At the ML-HSE06 level, a V_Cd center in cubic cadmium telluride (CdTe) (F-43m) (remark: further charges may be stable) shows a transition level above valence band (0/-1) of 0.43 eV.
According to ML-HSE06, a Ni_Au center in orthorhombic Au2O(SeO3)2 (Pba2) (remark: further charges may be stable) has a transition level above valence band (0/-1) of 1.74 eV.
At the ML-r2SCAN with HSE06 band edges level, a Mo_V center in monoclinic Mg7V4Bi3O20 (Cm) (remark: further charges may be stable) shows a transition level above valence band (0/-1) of 2.34 eV.
At the ML-HSE06 level, Zr on B's site in CaGaO(BO3) (Ccc2) (remark: further charges may be stable) shows a transition level above valence band (0/-1) of 5.14 eV.